## amorphous As83Ta17 oxynitride with 8% N
an ML model of a learned potential results
density ρ: 4.4 g/cm3

## amorphous SiO2–Al2O3–Y2O3 (77.3 mol% SiO2, 15.3 mol% Al2O3, 7.4 mol% Y2O3)
an ML model of a learned potential results
density ρ: 2.7 g/cm3